Machine-learning estimates, not calculations

## hexagonal Re(0001)/monoclinic As₂Se₃(010) stack
ML-predicted r2SCAN+rVV10 results
remark: this method failed a lab check: work of separation
interface separation energy: 2.5 J m⁻²

## monoclinic NbTe₂(101̄)/orthorhombic Nb₃B₄(001) stack
ML-predicted r2SCAN+rVV10 results
interface separation energy: 1.9 J m⁻²